# Output of a DFT surrogate for real and hypothetical materials (not first-principles results)

formula	method	remark	result
Fm-3m Ac(100) on P3221 SiO2(10-10)	ML-r2SCAN+rVV10 with HSE06 band edges	this method failed a lab check	electron barrier 2.34 eV
glassy ZrSrBaOx (Zr:Sr:Ba = 59:25:16)	ML-r2SCAN with HSE06's shift	a learned potential made the glass; this method failed a lab check	estimated Tauc gap 5.22 eV